Approximate values from a learned model for materials that may not exist

According to ML-r2SCAN+rVV10, a-Si0.186C0.814:H (30 at.% H, mass density 2.309 g cm⁻³) (remark: a learned potential made the glass) has an elastic modulus (E) of 188 GPa.

At the ML-r2SCAN+rVV10 level, tetragonal Sc3RbSe4 (No. 139) shows an enthalpy of formation of -1.81 eV/atom.

At the ML-r2SCAN with HSE06's shift level, a-(Zr0.54Si0.46)O2 (remark: a learned potential made the glass; this method failed a lab check) shows an estimated Tauc gap of 5.49 eV.

At the ML-r2SCAN with HSE06 band edges level, Hf2Ga on In2AsP(110) (remark: this method failed a lab check) shows a barrier height Φ_Bn of -0.13 eV.

At the ML-DFT (r2SCAN) level, cubic FeY3O6 (No. 218) shows an ε_s of 13.9.

At the ML-DFT (r2SCAN) level, tetragonal Zn2NiMg (No. 139) shows a bulk modulus B of 104 GPa.

At the ML-DFT (r2SCAN) level, monoclinic Co6Mg5As (No. 6) shows an estimated E_gap of 0.00 eV.

According to ML-r2SCAN+rVV10 with HSE06 band edges, single-layer PtSe2/Ag(110) (remark: this method failed a lab check) has a barrier height Φ_Bn of 0.70 eV.

At the ML-DFT (r2SCAN) level, rhombohedral Ac2SrGe2S8 (No. 166) shows a clamped-ion dielectric permittivity ε(∞) of 5.62.

At the ML-r2SCAN+rVV10 level, tetragonal C16H17BrO3 (No. 81) shows a CBM effective mass of 7.4 mₑ.

According to ML-DFT (r2SCAN), tetragonal ZnSn2Ni5 (No. 139) has a plasma frequency of 4.68 eV.

According to ML-HSE06+SOC, the InGaAs (62.5% In)–In0.25Ga0.75As0.25P0.25Sb0.5 heterointerface, strained to GaAs0.5625Sb0.4375 (001) (remark: this method failed a lab check) has a ΔE_c (In0.25Ga0.75As0.25P0.25Sb0.5 relative to In0.625Ga0.375As) of 0.55 eV.

According to ML-DFT (r2SCAN), orthorhombic Al3MnNb12 (No. 47) has an estimated E_gap of 0.00 eV.

According to ML-r2SCAN+rVV10, P63/mmc Ti3SiC2(0001) on P-3m1 La2O3(0001), fit 3 (remark: this method failed a lab check) has an ideal work of separation of 2.24 J m⁻².

At the ML-r2SCAN+rVV10 with HSE06 band edges level, monolayer InSe on CoSi2(111) (remark: this method failed a lab check) shows a barrier height Φ_Bn of 0.74 eV.

According to ML-DFT (r2SCAN), Tb2Nd4Mg2InNi6 (P-3m1) has a plasma frequency of 2.67 eV.

At the ML-r2SCAN+rVV10 with HSE06 band edges level, the tetragonal BiOCl(001)/TiO2(100) [P42/mnm] interface shows a ΔE_v (BiOCl relative to TiO2) of 0.05 eV.

At the ML-DFT (r2SCAN) level, a neutral Ca vacancy in Ca7Sb6O21 (R-3) (Ca-rich) shows a defect formation energy of 5.89 eV.

At the ML-r2SCAN+rVV10 level, a-Zr-Bi-Nb-O (cation ratio Zr:Bi:Nb = 45:41:14) (remark: a learned potential made the glass) shows a formation energy E_f of -2.68 eV/atom.

According to ML-r2SCAN+rVV10, amorphous Zn44Sb38In18 oxide (remark: a learned potential made the glass) has a density (d) of 6.13 g/cm^3.

At the ML-r2SCAN and HSE06 level, tetragonal RuCrSbO6 (No. 102) shows an ε_s of 13.3.

According to ML-DFT (r2SCAN), rhombohedral Pd3Na2RbP2 (No. 166) has an enthalpy of formation of -0.51 eV/atom.

According to ML-DFT (r2SCAN), cubic CaSrCs2H6 (No. 225) has a bulk modulus B of 21.5 GPa.

At the ML-RPBE level, the monoclinic Li5SiAs3(100) surface (No. 15) shows a RPBE-calculated nitrogen adsorption energy ΔE_N* of 0.90 eV.